## AsCaTe (space group P4/nmm, No. 129)
ML-hybrid DFT (HSE06) results
predicted E<sub>g</sub>: 0.00 eV

## Ag<sub>3</sub>FO<sub>8</sub>Tc<sub>2</sub> (space group Pnma, No. 62)
ML-hybrid DFT (HSE06) results
predicted E<sub>g</sub>: 2.98 eV

## HgNi<sub>3</sub>O<sub>4</sub> (space group Pmn2<sub>1</sub>, No. 31)
ML-GW (G0W0@HSE06) results
predicted E<sub>g</sub>: 1.16 eV

## Pd2V8O15 (space group C2/c)
ML-hybrid DFT (HSE06) results
predicted E<sub>g</sub>: 0.99 eV

## C<sub>4</sub>H<sub>14</sub>I<sub>6</sub>N<sub>2</sub>Bi (space group P2<sub>1</sub>/c, No. 14)
ML-hybrid DFT (HSE06) results
predicted E<sub>g</sub>: 2.84 eV

## Ag<sub>3</sub>CsTe<sub>5</sub>Y<sub>2</sub> (space group C2, No. 5)
ML-hybrid DFT (HSE06) results
predicted E<sub>g</sub>: 1.65 eV

## EuF<sub>3</sub>Rb (space group I4/mmm, No. 139)
ML-hybrid DFT (HSE06) results
predicted E<sub>g</sub>: 1.90 eV

## Ag<sub>2</sub>As<sub>3</sub>BiGa<sub>2</sub> (space group I-42d, No. 122)
ML-DD-RSH-CAM with spin-orbit coupling results
predicted E<sub>g</sub>: 0.15 eV

## Y2Mg2O5 (space group P-1)
ML-hybrid DFT (HSE06) results
predicted E<sub>g</sub>: 5.56 eV

## ordered Mg<sub>1.5</sub>Zn<sub>1.5</sub>InBiTe<sub>5</sub> (space group P4mm, No. 99)
ML-hybrid DFT (HSE06) results
predicted E<sub>g</sub>: 0.38 eV

## Ca<sub>3</sub>CeP<sub>10</sub>Si<sub>3</sub>Th<sub>2</sub> (space group P4/mmm, No. 123)
ML-hybrid DFT (HSE06) results
predicted E<sub>g</sub>: 0.49 eV

## Ag<sub>2</sub>O<sub>6</sub>PW (space group R-3, No. 148)
ML-hybrid DFT (HSE06) results
predicted E<sub>g</sub>: 1.00 eV

## ordered Rb<sub>1.5</sub>Li<sub>0.5</sub>CuBr<sub>4</sub> (space group P-3m1, No. 164)
ML-hybrid DFT (HSE06) results
predicted E<sub>g</sub>: 0.00 eV

## C<sub>4</sub>H<sub>12</sub>O<sub>10</sub>Sr (space group P-1, No. 2)
ML-hybrid DFT (HSE06) results
predicted E<sub>g</sub>: 6.05 eV

## BaMg4Sc2O8 (space group Cmce)
ML-hybrid DFT (HSE06) results
predicted E<sub>g</sub>: 5.27 eV

## HgB2S2O6 (space group P-1)
ML-GW (G0W0@r2SCAN) results
predicted E<sub>g</sub>: 4.91 eV